Crystal  Symmetry  Functional  Remark  Result
NaTiPO4  C2/c  ML-r²SCAN+U  without LO-TO splitting  highest-frequency Γ mode without LO–TO splitting 1058 cm-1
BaO  Pbam, orthorhombic  ML-r²SCAN  -  clamped-ion permittivity ε∞ computed with the r2SCAN functional 4.0